# Values estimated by a neural network (not calculations)

When BaCuO2 (space group P4/mmm) is calculated with ML-r2SCAN, the shear elastic modulus is 58 GPa.
We ran ML-r2SCAN+D4 on KSbP2S6 (space group P2_1) and found that its shear elastic modulus is 9.6 GPa.